rhombohedral MnPdS₂ (R3̄m, #166) by ML-HSE06 -> predicted bandgap energy 0.00 eV
Fe in Pt at 550 K by ML-r2SCAN -> intergranular segregation free energy 0.08 eV
non-crystalline Sr–Al–Ge–O (26.8 at.% Sr, 10.1 at.% Al, 7 at.% Ge and 56 at.% O) by an ML model of a learned potential -> mass density (ρ) 4.05 g/cm3
non-crystalline Ti–Te–Bi–O (20.7 at.% Ti, 7.2 at.% Te, 6.5 at.% Bi and 65.6 at.% O) by ML-r2SCAN (remark: a learned potential made the glass) -> DC dielectric constant 28.1